Estimates, from a fitted model

ML-estimated thermal conductivity [W/(m K)]:
TeCl3 [P212121] = 0.78
Zr0.8Zn0.2N = 18.7
NbAg3S3.2Se0.8 = 0.73
SmSbIr [F-43m] = 6.5
SiAg4P10 = 1.71
KBeSb = 8.6
NaLaTi2S6 = 0.79
Si0.97Ge0.03 = 48.5
AlS = 11.6
Zr0.42Hf0.7Ir0.98In0.9 = 9.4
Yb1.55Sc0.45Si2O7 = 3.87
Al0.9P0.1 = 63
Ru0.85Nb0.15 = 37.8
Ni3Sb2O2 [C2/m] = 18.9
Ta2TeS6 = 2.71
Li3V6N11 = 11.0
Ti2FeHO6 = 4.01
CeOPSe2 = 1.23
CuIr = 49.8
K2LiTmCl6 = 0.98
Mg2Ge0.3Si0.7 = 3.99
Cu3SnP7 = 3.26
Re3Se4Cl0.95Br0.05 = 1.07
Na3PO4 (tribasic sodium phosphate) [C2/c] = 2.40
BaCr2Se4 [Fd-3m] = 1.59
Ba0.96La0.001F2.04 = 6.4
Cd0.1Hg0.9Te = 0.93
Pb0.43Sn0.57S = 0.51
Na3CoAs7 = 1.25
Ag3BiS3 [P2_12_12_1] = 0.271
Hf3CuSnN6 = 5.3
Tl9LaS6 = 0.495